To the reader: each result here is what a machine-learned model estimates the named functional would give, not a calculation or measurement. Some random noise has been added.

Using surrogate HSE06, we find that the pair dissociation energy (energy needed to split the neutral pair into isolated neutral defects) for a defect pair in zircon, ZrSiO4 with Ba at a site normally held by Si next to the Sn_Zr substitutional defect is 0.4 eV.
With the surrogate HSE06 functional, the defect binding energy (pair and separate parts all uncharged, positive means bound) for an interstitial vanadium atom next to Te substituting for O in bixbyite In2O3 works out to 0.0 eV.
[surrogate HSE06] The neutral-pair binding energy for an interstitial Cr atom directly beside a single W atom replacing Sr in tetragonal SrTiO3 is about 4.1 eV.
Here the binding energy (neutral pair relative to its separate neutral parts, positive if bound) for Pd substituting for Al adjacent to substitutional Cl on the N site in wurtzite AlN is given by surrogate HSE06 as 2.56 eV.
The surrogate HSE06 prediction for the neutral binding energy (referenced to the two isolated neutral defects, positive if pairing is favoured) of the As_La substitutional defect with an extra Pd atom between lattice sites as its nearest neighbour in La2O3 is about 1.9 eV.
Surrogate HSE06 predicts the binding energy (energy released when two neutral defects form a neutral pair) for the F_C substitutional defect adjacent to interstitial Na in 4H-SiC to be 2.6 eV.
